According to ML-r2SCAN+rVV10, SnBr2 [I2_12_12_1] has a formation energy of -0.81 eV per atom.
According to ML-r²SCAN, CrO3 [Pmn2_1] has a formation energy of -1.64 eV per atom.
At the ML-r²SCAN level, Zn3Be2O5 [Pna2_1] shows a formation energy of -2.14 eV per atom.
At the ML-r²SCAN level, W3ReN8 [P-6m2] shows a formation energy of -0.24 eV per atom.